Estimates for ideal, clean interfaces

According to ML-predicted r2SCAN+rVV10, a film of cubic LaRh2(110) on hexagonal Ti2GaC(0001) has a work of separation of 4.23 J/m².